ScIn15As8P8 [C2], (001) surface by ML-r²SCAN => valence band maximum below the vacuum level 5.12 eV
Zr2Co2MoS(010) surface [Pmc21, #26] by ML-r2SCAN+rVV10 => work function Φ 3.80 eV
CoNi6Al [Fm-3m, #225] by ML-r²SCAN => resistivity ρ at 300 K 6.7 μΩ cm
amorphous Zn42In28As16Zr14 oxide by ML-r2SCAN+rVV10 (remark: a learned potential made the glass) => formation energy E_f -2.01 eV per atom
ScCo10Ni3 [P-3m1, #164] by ML-r²SCAN => predicted electronic band gap 0.00 eV
Zr2CrB2 [P4/mbm] by ML-GGA-PBEsol => bulk modulus B 190 GPa
ZrMo6Ga6 [Imm2, #44] by ML-r²SCAN => predicted electronic band gap 0.00 eV
Bi12PPb2SeS20 [C2, #5] by ML-r²SCAN => electronic contribution to the dielectric constant from r2SCAN 11.3
Ba2MgSe3 [Pnma], (102) surface by ML-r2SCAN+rVV10 => E_surf 0.58 J m⁻²
barium metagermanate [P-1, #2], point defect Ge_i by ML-r2SCAN with HSE06 band edges (remark: further charges may be stable) => ε(+1/0) − Ev 3.64 eV
CeFe4P12 [Im-3, #204], point defect Te_P, growth conditions giving the lowest defect formation energy by ML-r2SCAN with HSE06 band edges (remark: further charges may be stable) => midgap formation energy 1.71 eV
In2RaS4 [Pnma], (010) surface, from the bulk band edges by ML-r2SCAN+rVV10 => valence band maximum below the vacuum level 5.91 eV